AlCoO4Zn (P1) was studied in ML-r2SCAN meta-GGA, where its r2SCAN-calculated ε_inf equals 4.93.